{"compound": "Li₄Cu₉Ag₃Sb₈", "space_group": "R3m, rhombohedral", "method": "ML-r²SCAN", "predicted band gap [eV]": 0.0}
{"compound": "Y6ZrSc2Nb3Ga4C4", "space_group": "P21/c", "system": "(100) surface", "method": "ML-r²SCAN", "surface energy [J/m2]": 1.4}
{"compound": "CaScPd₂", "space_group": "Fm3̄m, cubic", "method": "ML-r²SCAN", "plasma frequency [eV]": 6.0}
{"compound": "amorphous Si57Al43 oxynitride with 9% N", "method": "an ML model of a learned potential", "density [g/cm³]": 2.5}
{"compound": "Ag2ZrTeS2", "space_group": "Amm2", "method": "ML-r²SCAN", "electronic permittivity by r2SCAN": 9}
{"compound": "Ca₅Ge₃/Si(100) metal-semiconductor junction, with segregated Zn", "method": "ML-r2SCAN with HSE06 band edges", "remark": "this method failed a lab check", "electron barrier [eV]": 0.5}
{"compound": "LaH₂/c-BN(110) metal-semiconductor junction", "method": "ML-r2SCAN with HSE06 band edges", "remark": "this method failed a lab check", "electron barrier [eV]": 2.2}
{"compound": "Lu₃Li₃Ga₈", "space_group": "Immm, orthorhombic", "system": "(0 0 1) surface", "method": "ML-r²SCAN", "adsorption energy of CO by r2SCAN [eV]": -1.5}